Neural-network predictions for known or invented materials (not first-principles results):

Task: estimate the ML-r2SCAN+rVV10 result for RbCsB$_2$I$_8$ [P$\bar{3}$, no. 147].
Answer: in-plane electron effective mass m*$_{ab}$ 1.48 m₀